Machine-learning estimates, not calculations

With ML-estimated r2SCAN+rVV10, we obtain for a CoPt(100) (P4/mmm)/BiAlO₃(11-20) (R3c) stack (remark: this method failed a lab check: work of separation) a work of separation of 2.36 J/m². With ML-estimated r2SCAN+rVV10, we obtain for a Pt(111) coating on rock salt-structured TaN(001) (remark: this method has passed no lab check, and failed one on pairs that react) a work of separation of 4.34 J/m².